# Values estimated by a neural network for possibly hypothetical materials (not first-principles results)

With ML-r2SCAN, we obtain for Li3Co6Cu8AgPd2 in I4mm, #107 a ħω_p (intraband, unscreened) of 5.20 eV.

With ML-r2SCAN+rVV10, we obtain for CdSiAsSb in I212121 (at 300 K) a median phonon group velocity (heat-carrying modes) of 2.02 km/s.